Estimated by a model fitted to DFT

{"formula": "anatase (TiO2)", "case": "complex of Sc in place of one Ti atom and Y on the Ti site", "xc": "ML-HSE06", "binding energy at E_F = mid-gap [eV]": -0.14}
{"formula": "bulk hexagonal BN", "case": "chlorine at a nitrogen site beside cadmium on the boron site", "xc": "estimated HSE06", "pair binding energy for a Fermi level at the conduction band's bottom [eV]": 1.3}
{"formula": "silicon", "case": "vacancy-mediated Mg_Si (V_Si partner) [-4]", "xc": "ML-r2SCAN", "migration enthalpy [eV]": 1.98}
{"formula": "ferroelectric orthorhombic HfO2", "case": "lutetium atom occupying a hafnium site next to an oxygen vacancy", "xc": "estimated HSE06", "binding energy in the neutral charge state [eV]": 3.82}
{"formula": "zinc-blende GaAs", "case": "P at a site normally held by Ga with the Be-on-Ga substitution as its nearest neighbour", "xc": "ML-predicted HSE06", "binding energy for Be_Ga(-1) + P_Ga(+1) → Be_Ga–P_Ga(0) [eV]": 0.31}
{"formula": "Ga2O3", "case": "Ta in interstitial configuration, q = +2, β-phase", "xc": "estimated r2SCAN", "migration barrier [eV]": 1.51}
{"formula": "4H-SiC", "case": "Ti_Si-Zn_C pair", "xc": "surrogate HSE06", "equilibrium binding energy at the conduction band's bottom [eV]": 0.43}
{"formula": "cubic Y2O3", "sg": "Ia-3", "case": "F-on-O substitution in the first coordination shell of interstitial Fe", "xc": "ML-HSE06", "binding energy (positive if they attract) (between neutral defects) [eV]": 0.44}